crystal	space group	functional	valence-band hole effective mass [m_0]
K2Y2USe6	C2/m	ML-r2SCAN+rVV10	12.0
Ba6Hf5Pd2S20	No. 5	ML-r2SCAN+rVV10	1.48